Estimated by a model fitted to DFT

{"compound": "face-centered cubic Pd(100) on an anti-ThCr2Si2-type La₂BiO₂(103) substrate", "method": "surrogate r2SCAN+rVV10", "work of separation [J/m²]": 2.31}
{"compound": "cubic Yb(110) on a cubic MgAg(110) substrate", "method": "surrogate r2SCAN+rVV10", "work of separation [J/m²]": 1.54}